Surrogate-model predictions

[ML-predicted r²SCAN+rVV10] film of MoC(10-10) on SnTe(100) (remark: this method failed a lab check: work of separation): work of separation = 1.25 J/m²
[ML-predicted r²SCAN+rVV10] film of La2BiO2(101) on Co2MnSn(110): work of separation = 1.71 J/m²